crystal, functional, remark, result
SnO monolayer contacted by Co(10-10), ML-r²SCAN+rVV10, -, Wad (unrelaxed) 1.62 J m⁻²
I4/mmm Gd2BiO2(101) on I-42m Ag2ZnSnS4(001), ML-r²SCAN+rVV10 with HSE06 band edges, this method failed a lab check; 4f levels left out, n-SBH 0.24 eV